Estimates, from a fitted model

# ML-estimated volume per atom [Å³/atom]; ML-estimated heat of formation [eV/atom]; ML-estimated melting point [K]
Rb5Ga3P4: 30, -0.54, 1006
CaO3Cu: 11.3, -1.7, 1352
CaAs2Rh4 (R-3m): 16.1, -0.68, 1591
Ca2InLiSi2: 22, -0.49, 1264
BaMg(TiO3)2: 11.7, -3.3, 1794
MnGaO(BO3): 10.0, -2.4, 1613
Ca2SnB2O7: 11.3, -2.9, 1865
Te3As2C15O15 (P-1): 16.6, -0.50, 558
EuO5: 14.2, -1.4, 773
TiCrB4: 8.1, -0.73, 2730
EuGa5Ir: 18.6, -0.57, 1315
Cs4Au6O5: 26, -0.79, 1017
CrGeO4 (P21/c): 9.5, -2.0, 1513
ScSb3Ta3Se: 21, -0.58, 1886
ErH3 (Fm-3m): 9.2, -0.62, 1384
Ba2MgAl2SrF14: 13.2, -4.1, 1140